Properties predicted by machine learning (not first-principles results):

[ML-DFT-r2SCAN] La3ScSe6 (Cmc2_1): ε_∞ (r2SCAN) = 6.39
[ML-DFT-PBEsol] SrReSi5 (P-1): E_form = -0.23 eV/atom
[ML-HSE06+D3] Sn3S4 (R-3m): predicted bandgap energy = 0.00 eV
[ML-DFT-r2SCAN] RbAgAc2F8 (Pmmm): m_h = 18.3 m_e
[ML-r2SCAN+rVV10] monolayer PtS2 on Al(100): work of separation without relaxation = 0.82 J/m2
[ML-r2SCAN+rVV10 with HSE06 band edges] C2/c Pd5B2(201) on P21/c SrBiO3(010), fit 2 (remark: this method failed a lab check): electron barrier height = 0.22 eV
[ML-r2SCAN+rVV10] Sr2AlCu5Hg2Te8 (Imma): directionally averaged lattice thermal conductivity κ_l at 300 K for a monoisotopic composition (Peierls–Boltzmann equation, r2SCAN) = 0.39 W/m-K
[ML-HSE06 + SOC] MgS0.25Se0.75/In0.75Al0.25As0.4375P0.5625 heterojunction, strained to InP (001) (remark: this method failed a lab check): CBM of the second layer relative to the first layer = -0.61 eV